Rough figures, taken from calculations and perturbed at random

formula, symmetry, case, functional, remark, (0/-1) thermodynamic transition level above the valence band edge [eV]
wurtzite GaN, P63mc, Ca on Ga's site next to interstitial F, approximate DFT-HSE06, Ca_Ga–F_i(0) can rearrange into a lower defect; Ca_Ga–F_i can rearrange into a lower defect, 0.08